| Compound | Theory | Electron barrier [eV] |
|---|---|---|
| CuAu(101) on BeAl2O4(101) (olivine structure) | ML-r²SCAN+rVV10 with HSE06 band edges | 4.99 |
| TiAl (101) on an YAlO$_3$ (001) (orthorhombic perovskite structure) substrate | ML-r²SCAN+rVV10 with HSE06 band edges | 2.85 |
| Cu(111) on KBr(110) (rock salt structure) | ML-r²SCAN+rVV10 with HSE06 band edges | 2.30 |
| Re(0001) on HfO2(001) (tetragonal zirconia structure) | ML-r²SCAN+rVV10 with HSE06 band edges | 2.01 |